Compound & Symmetry & System & Method & Remark & Result \\
\hline
cubic intermetallic Al$_{4}$Fe$_{2}$PdPt & Fm$\bar{3}$m, no. 225 & - & ML-r2SCAN meta-GGA & - & plasma frequency 3.80 eV \\
rhombohedral intermetallic NaLi$_{5}$Sn$_{4}$(11$\bar{2}$0) surface & R3m, no. 160 & - & ML-r2SCAN meta-GGA & - & work function 3.76 eV \\
interface between Tl(0001) and CaWO$_{4}$(001) & - & - & ML-r2SCAN+rVV10 & this method failed a lab check & work of separation 0.33 J/m² \\
rhombohedral Ga$_{31}$BiAs$_{8}$P$_{24}$ & R3m, no. 160 & $\mathrm{V_{P}}^{0}$ defect, P-rich & ML-r2SCAN meta-GGA & - & formation energy 2.59 eV \\
interface between Pd(001) and InTaO$_{4}$(010) & - & - & ML-r2SCAN+rVV10 with HSE06 band edges & - & electron barrier 2.33 eV \\
triclinic Y$_{4}$O$_{2}$S$_{3}$ & P$\bar{1}$, no. 2 & - & ML-r2SCAN+rVV10 & - & shear modulus 52 GPa \\
Mn3Si & Fm-3m & (111) surface & ML-RPBE & - & adsorption energy of H by RPBE -0.61 eV \\
B3 MgO(100) surface & - & from the bulk band edges & ML-HSE06 hybrid DFT & - & ionization potential 6.37 eV \\
tetragonal intermetallic Ca$_{2}$Pd$_{7}$Sn$_{3}$ & I4/mmm, no. 139 & - & ML-r2SCAN meta-GGA & - & shear modulus 28.0 GPa \\
P-6m2 MoC(11-20) on R-3m B(10-11) & - & - & ML-r2SCAN+rVV10 with HSE06 band edges & this method failed a lab check & electron barrier 1.29 eV \\
orthorhombic zinc cadmium sulfide (Zn$_{3}$Cd$_{2}$S$_{5}$) & Pnnm, no. 58 & - & ML-r2SCAN meta-GGA & - & shear modulus 24.8 GPa \\
monoclinic BaLi$_{3}$ZnAgO$_{4}$ & C2/m, no. 12 & - & ML-r2SCAN meta-GGA & - & formation energy -1.83 eV per atom \\
AlF3 & Cmmm & - & ML-r2SCAN meta-GGA & - & formation energy -3.76 eV per atom \\
monoclinic Ra$_{2}$CoSi$_{2}$MoO$_{10}$(100) surface & C2/c, no. 15 & - & ML-r2SCAN+D4 & - & ionization potential 4.30 eV \\
Bi2NbGa & Fm-3m & - & ML-r2SCAN meta-GGA & without LO-TO splitting & highest zone-center phonon frequency 183 cm⁻¹ \\
tetragonal CrO$_{2}$(100)/antifluorite Be$_{2}$C(111) interface & - & - & ML-r2SCAN+rVV10 with HSE06 band edges & this method failed a lab check & electron barrier 1.90 eV \\